Estimated by a model fitted to DFT

ML-predicted r2SCAN+rVV10 predicts that the Ru (0001)/Li2O (110) interface (remark: this method failed a lab check: a work of adhesion's change between two substrates) has a work of separation W_sep of 1.4 J m⁻².
ML-predicted r2SCAN+rVV10 predicts that the Pt (111)/Mo2C (111) interface (remark: this method has passed no lab check, and failed one on pairs that react) has a work of separation W_sep of 4 J m⁻².
ML-predicted r2SCAN+rVV10 predicts that the Cu (111)/PdSi (011) interface (remark: this method has passed no lab check, and failed one on pairs that react) has a work of separation W_sep of 2.8 J m⁻².
ML-predicted r2SCAN+rVV10 gives rhombohedral PtTe (0001) on a cubic Mo3Ga (111) substrate a work of separation W_sep of 2.5 J m⁻².
ML-predicted r2SCAN+rVV10 predicts that trigonal Co2AlSi2 (01-11) on a cubic SrTl (110) substrate has a work of separation W_sep of 1.9 J m⁻².
ML-predicted r2SCAN+rVV10 predicts that hexagonal Pd2Ge (10-10) on a cubic LaRh2 (100) substrate has a work of separation W_sep of 3.2 J m⁻².
ML-predicted r2SCAN+rVV10 gives tetragonal Pt2Si (112) on a tetragonal BaTiO3 (100) substrate (remark: this method failed a lab check: work of separation) a work of separation W_sep of 1.3 J m⁻².
ML-predicted r2SCAN+rVV10 predicts that hexagonal Tc (10-10) on a cubic HfPdSn (100) substrate (remark: this method failed a lab check: work of separation) has a work of separation W_sep of 3.2 J m⁻².